Compound  Space group  Case  Theory  Remark  Result
Zn3Sb2O6  #55  (110) surface plane  ML-DFT-r2SCAN  -  IP 6.29 eV
Na in the Al matrix (T = 750 K)  -  -  ML-DFT-r2SCAN  -  free energy change per solute atom on segregation from the bulk to grain boundaries -0.77 eV
Mo43Cu40Al17 glass (at.%)  -  -  ML-DFT-r2SCAN  a learned potential made the glass; the modulus is about 15% above a fully relaxed glass's  Young's modulus of elasticity 137 GPa
intermetallic Ag3AuIn  #11  (010) surface plane  ML-DFT-r2SCAN  -  ΔE_H* (r2SCAN) 0.15 eV